| Crystal | Symmetry | Case | Theory | Result |
|---|---|---|---|---|
| lanthanum niobate | P2/c | (10-1) surface plane, from the bulk band edges | ML-HSE06 | E_vac − E_VBM 7.73 eV |
| K3Ni2NbO6 | C2/m | - | ML-r2SCAN+U | formation enthalpy -1.98 eV/atom |